# Learned estimates of DFT results for materials that may not exist (not calculations)

crystal & method & free energy of segregation to grain boundaries [eV] \\
\hline
Te impurity in Al at T = 700 K & ML-DFT (r2SCAN) & -1.08 \\